A fitted model's guesses for real and hypothetical materials

Compound; Symmetry; Case; Method; Result
C₈H₁₂O₄S; P2₁; (102̄) surface, from the bulk band edges; ML-r2SCAN; ionization potential 5.93 eV
Ga1 H3; Cmcm; calculated at 300 K; ML-r2SCAN; isotopically pure lattice thermal conductivity 9.5 W/(m K)